Estimated by a model fitted to DFT

estimated r2SCAN+rVV10 run on P4/mbm Hf3Si2(110) on Immm Sr2PdO3(001) (remark: this method failed a lab check: work of separation) finished: work of separation = 2.12 J m-2
estimated r2SCAN+rVV10 run on Ni(111) in contact with LaGaO₃(120) (orthorhombic perovskite structure) (remark: this method failed a lab check: a work of adhesion's change between two substrates) finished: work of separation = 1.54 J m-2
estimated r2SCAN+rVV10 run on hexagonal AuSn(101̄0) covered by α-Ti₂Se(010) finished: work of separation = 2.17 J m-2
estimated r2SCAN+rVV10 run on P6/mmm YB2(10-11) on P3121 GaPO4(0001) (remark: this method failed a lab check: work of separation) finished: work of separation = 2.68 J m-2
estimated r2SCAN+rVV10 run on α-Ge₃N₄(101̄0) covered by cubic Li₂Se(110) finished: work of separation = 1.66 J m-2
estimated r2SCAN+rVV10 run on tetragonal TiSb₂(110) covered by ζ-Fe2N-type V₂C(010) finished: work of separation = 2.96 J m-2
estimated r2SCAN+rVV10 run on orthorhombic BiTaO₄(010) covered by monoclinic MoO₂(010) (remark: this method failed a lab check: work of separation) finished: work of separation = 0.55 J m-2
estimated r2SCAN+rVV10 run on P-31m Ta2N(10-10) on Pm-3m YAg(110) finished: work of separation = 2.78 J m-2
estimated r2SCAN+rVV10 run on Cmc21 BaMgF4(010) on R3m InSe(0001) finished: work of separation = 0.22 J m-2
estimated r2SCAN+rVV10 run on antifluorite K₂Te(111) covered by trigonal Ti₆O(0001) (remark: this method failed a lab check: work of separation) finished: work of separation = 0.86 J m-2
estimated r2SCAN+rVV10 run on tetragonal AgInS₂(110) covered by monoclinic ZnSiO₃(110) finished: work of separation = 0.74 J m-2
estimated r2SCAN+rVV10 run on tetragonal BiOI(001) covered by rutile-type IrO₂(110) (remark: this method failed a lab check: work of separation) finished: work of separation = 0.57 J m-2